Estimates from a network trained on simulations for known or invented materials (not calculations)

Calculations on 1L-BiOBr in contact with titanium carbide (100) with ML-r²SCAN+rVV10 with HSE06 band edges (remark: this method failed a lab check) yield an electron barrier of -0.20 eV.

With ML-r²SCAN+rVV10 with HSE06 band edges, we obtain for monolayer α-In2Se3 (tetrahedral In down) on Ni(111) (remark: this method failed a lab check) an electron barrier of 0.25 eV.

With ML-r²SCAN+rVV10 with HSE06 band edges, we obtain for 1L-arsenene in contact with nickel disilicide (111) (remark: this method failed a lab check) an electron barrier of 0.75 eV.

With ML-r²SCAN+rVV10 with HSE06 band edges, we obtain for monolayer PbI2 on Sn(100) (remark: this method failed a lab check) an electron barrier of -0.06 eV.

With ML-r²SCAN+rVV10 with HSE06 band edges, we obtain for 1L-SnO in contact with zirconium silicon selenide (remark: this method failed a lab check) an electron barrier of 2.33 eV.

With ML-r²SCAN+rVV10 with HSE06 band edges, we obtain for 1L-MoSSe (S side down) in contact with Nb2CS2 (remark: this method failed a lab check) an electron barrier of 1.20 eV.

Calculations on monolayer HfS2 on TiTe2 with ML-r²SCAN+rVV10 with HSE06 band edges (remark: this method failed a lab check) yield an electron barrier of 0.29 eV.

With ML-r²SCAN+rVV10 with HSE06 band edges, we obtain for 1L-SnO in contact with indium(101) (remark: this method failed a lab check) an electron barrier of 1.57 eV.

With ML-r²SCAN+rVV10 with HSE06 band edges, we obtain for 1L-PtS2 in contact with purple plague (111) (remark: this method failed a lab check) an electron barrier of 1.02 eV.

With ML-r²SCAN+rVV10 with HSE06 band edges, we obtain for 1L-Bi2Te3 in contact with zinc(0001) (remark: this method failed a lab check) an electron barrier of -0.67 eV.

Calculations on 1L-SnO in contact with cobalt(10-10) with ML-r²SCAN+rVV10 with HSE06 band edges (remark: this method failed a lab check) yield an electron barrier of 1.78 eV.

Calculations on 1L-Bi2Te3 in contact with cobalt disilicide (110) with ML-r²SCAN+rVV10 with HSE06 band edges (remark: this method failed a lab check) yield an electron barrier of -0.61 eV.

Calculations on 1L-ZrSe3 in contact with silver(111) with ML-r²SCAN+rVV10 with HSE06 band edges (remark: this method failed a lab check) yield an electron barrier of 0.32 eV.

With ML-r²SCAN+rVV10 with HSE06 band edges, we obtain for 1L-WSSe (Se side down) in contact with copper(111) (remark: this method failed a lab check) an electron barrier of 0.80 eV.

With ML-r²SCAN+rVV10 with HSE06 band edges, we obtain for monolayer WSSe (S side down) on Al(111) (remark: this method failed a lab check) an electron barrier of 0.38 eV.

Calculations on 1L-WSi2N4 in contact with zirconium nitride (100) with ML-r²SCAN+rVV10 with HSE06 band edges (remark: this method failed a lab check) yield an electron barrier of -0.05 eV.

Calculations on 1L-GaTe in contact with thallium(0001) with ML-r²SCAN+rVV10 with HSE06 band edges (remark: this method failed a lab check) yield an electron barrier of 0.34 eV.

With ML-r²SCAN+rVV10 with HSE06 band edges, we obtain for monolayer SnSe on HfTe2 (remark: this method failed a lab check) an electron barrier of 1.44 eV.

With ML-r²SCAN+rVV10 with HSE06 band edges, we obtain for monolayer α-In2Se3 (octahedral In down) on Td-MoTe2 (remark: this method failed a lab check) an electron barrier of -0.18 eV.

With ML-r²SCAN+rVV10 with HSE06 band edges, we obtain for 1L-α-In2Se3 (octahedral indium down) in contact with arsenic(01-12) (remark: this method failed a lab check) an electron barrier of -0.33 eV.

Calculations on 1L-ZrS3 in contact with Pt3Sn(111) with ML-r²SCAN+rVV10 with HSE06 band edges (remark: this method failed a lab check) yield an electron barrier of 0.22 eV.

Calculations on 1L-MoS2 in contact with Ti2CCl2 with ML-r²SCAN+rVV10 with HSE06 band edges (remark: this method failed a lab check) yield an electron barrier of 0.56 eV.

Calculations on 1L-WSSe (Se side down) in contact with ruthenium(10-10) with ML-r²SCAN+rVV10 with HSE06 band edges (remark: this method failed a lab check) yield an electron barrier of 1.00 eV.

With ML-r²SCAN+rVV10 with HSE06 band edges, we obtain for 1L-PdS2 in contact with niobium disulfide (remark: this method failed a lab check) an electron barrier of 1.66 eV.